{"formula": "silicon diarsenide (SiAs2)", "sg": "Pbam", "case": "O atom occupying an As lattice site (O_As), in the growth that favours it most", "xc": "ML-r2SCAN+rVV10 with HSE06 band edges", "remark": "further charges may be stable", "formation energy with Fermi level in mid gap [eV]": 2.59}
{"formula": "ZnLa2BaO5", "sg": "I4/mcm", "case": "Zn vacancy defect (Vac_Zn), in the growth that favours it most", "xc": "ML-r2SCAN with HSE06 band edges", "remark": "further charges may be stable", "formation energy with Fermi level in mid gap [eV]": -0.02}
{"formula": "Li2Mg2(SO4)3", "sg": "Pbcn", "case": "C on O's site, in the growth that favours it most", "xc": "ML-r2SCAN with HSE06 band edges", "remark": "further charges may be stable", "formation energy with Fermi level in mid gap [eV]": 5.44}
{"formula": "Nb2Tl5S4Br9", "sg": "Immm", "case": "W atom occupying a Nb lattice site (W_Nb)", "xc": "an ML model of the study of a defect (r2SCAN+rVV10, against HSE06's band edges)", "remark": "further charges may be stable", "defect's formation energy in mid-gap, under the growth that favours it [eV]": 0.98}